Estimated by a model fitted to DFT

| compound | method | work of interfacial separation [J m⁻²] |
|---|---|---|
| KAs(001) deposited on ZnF2(110) | ML-predicted r2SCAN+rVV10 | 0.75 |
| BaSe3(001) deposited on BaGeF6(01-12) | ML-predicted r2SCAN+rVV10 | 0.56 |